1. glassy Te₄₁Sb₃₈Al₂₁: ML-r²SCAN+rVV10 (remark: a learned potential made the glass) density (d) 5.37 g cm⁻³
2. glassy Se₃₂Te₃₀Al₂₉Sb₉: ML-r²SCAN+rVV10 (remark: a learned potential made the glass) density (d) 4.60 g cm⁻³